Machine-learning estimates, not calculations

cubic Ni3Ge(111) on a cubic rubidium telluride (111) substrate; ML-estimated r2SCAN+rVV10 (remark: this method failed a lab check: work of separation); work per unit area to separate the interface into two free surfaces 0.7 J m⁻²
CuAu(101) on TiB(101) (FeB structure); ML-estimated r2SCAN+rVV10 (remark: this method has passed no lab check, and failed one on pairs that react); reversible work per unit area to separate the interface into two free surfaces 3 J m⁻²
hexagonal ruthenium(0001) on a tetragonal InGaSb2(100) [zincblende (110)] substrate; ML-estimated r2SCAN+rVV10 (remark: this method failed a lab check: work of separation); work per unit area to separate the interface into two free surfaces 2.3 J m⁻²
Fm-3m Ac(110) on Pnma ThS2(011); ML-estimated r2SCAN+rVV10 (remark: this method failed a lab check: work of separation); work per unit area to separate the interface into two free surfaces 1.7 J m⁻²
Ce(001) on Zr-ended CaZrO3(010) (orthorhombic perovskite structure); ML-estimated r2SCAN+rVV10 (remark: this method failed a lab check: a work of adhesion's change between two substrates); reversible work per unit area to separate the interface into two free surfaces 1.7 J m⁻²
orthorhombic ditungsten carbide (010) on a tetragonal silver aluminum selenide (101) substrate; ML-estimated r2SCAN+rVV10 (remark: this method failed a lab check: work of separation); work per unit area to separate the interface into two free surfaces 2.3 J m⁻²
tetragonal Cu2CdGeTe4(001) on a cubic magnesium oxide (100) substrate; ML-estimated r2SCAN+rVV10; work per unit area to separate the interface into two free surfaces 0.5 J m⁻²
cubic rhodium(111) on a monoclinic Pd5B2(100) substrate; ML-estimated r2SCAN+rVV10; work per unit area to separate the interface into two free surfaces 3.9 J m⁻²
tetragonal tantalum arsenide (001) on a hexagonal CaIn2P2(0001) substrate; ML-estimated r2SCAN+rVV10 (remark: this method failed a lab check: work of separation); work per unit area to separate the interface into two free surfaces 2.7 J m⁻²
P-6m2 GaSe(0001) on Fd-3m C(111); ML-estimated r2SCAN+rVV10; work per unit area to separate the interface into two free surfaces 1 J m⁻²
cubic YPt3(110) on a cubic Ti3AlC(100) substrate; ML-estimated r2SCAN+rVV10; work per unit area to separate the interface into two free surfaces 5.1 J m⁻²
tetragonal Cu2CdGeTe4(001) on a tetragonal CdZnTe2(100) [zincblende (110)] substrate; ML-estimated r2SCAN+rVV10; work per unit area to separate the interface into two free surfaces 0.4 J m⁻²